formula & functional & remark & static dielectric constant \\
\hline
melt-quenched amorphous HfO2-GeO2 (molar ratio 69:31) & ML-r²SCAN & a learned potential made the glass & 14.9 \\
amorphous Hf46La31Zr23 oxynitride with 38% N & ML-r²SCAN & a learned potential made the glass & 25.1 \\